Within ML-r²SCAN with HSE06 band edges, a film of V₃Sn on ZnO(0001) (remark: this method failed a lab check) is found to have an electron barrier of -0.72 eV.

a film of CaPb₃ on BeTe(001) was studied in ML-r²SCAN with HSE06 band edges (remark: this method failed a lab check), where its electron barrier equals 1.45 eV.

Within ML-r²SCAN with HSE06 band edges, a film of LaGa₂ on GaN(0001̄) (remark: this method failed a lab check) is found to have an electron barrier of 1.02 eV.

a film of K on diamond(001) was studied in ML-r²SCAN with HSE06 band edges (remark: this method failed a lab check), where its electron barrier equals 3.95 eV.

a film of YAg on 4H-SiC(0001̄) was studied in ML-r²SCAN with HSE06 band edges (remark: this method failed a lab check), where its electron barrier equals 2.04 eV.

Within ML-r²SCAN with HSE06 band edges, a film of PdCu on In₂AsP(110) (remark: this method failed a lab check) is found to have an electron barrier of -0.01 eV.

Within ML-r²SCAN with HSE06 band edges, RhIn on AlGaAs2(001) (remark: this method failed a lab check) is found to have an electron barrier of 0.99 eV.

a film of Rh₂Sn on Si(110) was studied in ML-r²SCAN with HSE06 band edges (remark: this method failed a lab check), where its electron barrier equals 0.63 eV.

Within ML-r²SCAN with HSE06 band edges, a film of Ni₃B on Ge(110) (remark: this method failed a lab check) is found to have an electron barrier of 0.54 eV.

Within ML-r²SCAN with HSE06 band edges, a film of Hf₂Si on 3C-SiC(001) (remark: this method failed a lab check) is found to have an electron barrier of 0.43 eV.

Within ML-r²SCAN with HSE06 band edges, a film of V₃B₂ on Si(001), with interfacial S (remark: this method failed a lab check) is found to have an electron barrier of 0.41 eV.

a film of MgIn on Si(111), with interfacial Pd was studied in ML-r²SCAN with HSE06 band edges (remark: this method failed a lab check), where its electron barrier equals 0.54 eV.

Within ML-r²SCAN with HSE06 band edges, a film of CoSn₂ on diamond(001) (remark: this method failed a lab check) is found to have an electron barrier of 4.47 eV.

ScSi on GaN(000-1) was studied in ML-r²SCAN with HSE06 band edges (remark: this method failed a lab check), where its electron barrier equals 0.72 eV.

Within ML-r²SCAN with HSE06 band edges, a film of HfMo₂ on Ge(001) (remark: this method failed a lab check) is found to have an electron barrier of 0.44 eV.

Within ML-r²SCAN with HSE06 band edges, TiPdGe on Ge(111) (remark: this method failed a lab check) is found to have an electron barrier of 0.56 eV.

Within ML-r²SCAN with HSE06 band edges, a film of NiSi₂ on 6H-SiC(0001̄) (remark: this method failed a lab check) is found to have an electron barrier of 1.05 eV.

Within ML-r²SCAN with HSE06 band edges, a film of AuAl₂ on SiGe(001) (remark: this method failed a lab check) is found to have an electron barrier of 0.82 eV.

TiSb2 on AlN(000-1) was studied in ML-r²SCAN with HSE06 band edges (remark: this method failed a lab check), where its electron barrier equals 2.38 eV.

a film of AuGa on O-terminated diamond(111) was studied in ML-r²SCAN with HSE06 band edges (remark: this method failed a lab check), where its electron barrier equals 4.18 eV.

Within ML-r²SCAN with HSE06 band edges, RuO2 on Ge(001) (remark: this method failed a lab check) is found to have an electron barrier of 0.51 eV.

Within ML-r²SCAN with HSE06 band edges, a film of Er on 6H-SiC(0001̄) (remark: this method failed a lab check; 4f levels left out) is found to have an electron barrier of 1.95 eV.

a film of Pt₂Ge on Si(001) was studied in ML-r²SCAN with HSE06 band edges (remark: this method failed a lab check), where its electron barrier equals 0.67 eV.

a film of HfB₂ on InGaP₂(110) was studied in ML-r²SCAN with HSE06 band edges (remark: this method failed a lab check), where its electron barrier equals 0.72 eV.